## Ca3TlPOsBr9 (C2/c)
ML-r2SCAN+rVV10 results
electron effective mass: 8.9 m_e

## CoZn3P4O16 (P1)
ML-r2SCAN+U results
electron effective mass: 14.7 m_e

## BaSi4O9 (Ama2)
ML-r²SCAN results
electron effective mass: 0.55 m_e

## Pb2CaRa3O6 (P-3m1)
ML-r²SCAN results
electron effective mass: 0.70 m_e

## Sr2Cs3I3Cl4 (Imm2)
ML-r2SCAN+rVV10 results
electron effective mass: 0.43 m_e

## Sr4HgTe5 (I-4m2)
ML-r2SCAN+rVV10 results
electron effective mass: 0.232 m_e

## Ac2Te2S (Cmc21)
ML-r2SCAN+rVV10 results
electron effective mass: 0.47 m_e

## Rb2BaSrBr2Cl4 (P4/mbm)
ML-r2SCAN+rVV10 results
electron effective mass: 0.47 m_e

## Si3As4 (I-42m)
ML-r²SCAN results
electron effective mass: 0.33 m_e

## Ca3K2Br8 (C2/m)
ML-r2SCAN+rVV10 results
electron effective mass: 0.43 m_e

## LaV3Fe6Bi2Se12 (P-1)
ML-r2SCAN+rVV10 results
electron effective mass: 3.7 m_e

## LiK2PS4 (P-1)
ML-r2SCAN+rVV10 results
electron effective mass: 1.12 m_e

## C10F7ReN4 (P-1)
ML-r2SCAN+rVV10 results
electron effective mass: 7.7 m_e

## ZnGeSeO6 (P312)
ML-r²SCAN results
electron effective mass: 0.32 m_e

## WZn3Li4SrN6 (C2/c)
ML-r²SCAN results
electron effective mass: 1.01 m_e

## GaSbO3 (Pcca)
ML-r²SCAN results
electron effective mass: 0.40 m_e

## RuLiAgO3 (C2/m)
ML-r²SCAN results
electron effective mass: 4.3 m_e

## Sr3Al3GaBi2O12 (P21212)
ML-r²SCAN results
electron effective mass: 0.86 m_e

## NaCr2F6 (Pc)
ML-r2SCAN+U results
electron effective mass: 8.4 m_e

## Na2LaCrS4 (P2/m)
ML-r²SCAN results
electron effective mass: 1.42 m_e

## Zr3Cs6Sb2O12 (C2)
ML-r2SCAN+rVV10 results
electron effective mass: 1.46 m_e

## K2HfGe2O7 (P-1)
ML-r²SCAN results
electron effective mass: 0.49 m_e

## CsKZnSn (P21/m)
ML-r²SCAN results
electron effective mass: 0.77 m_e

## Sr-fresnoite (TiSr2Si2O8)
ML-r²SCAN results
electron effective mass: 7.5 m_e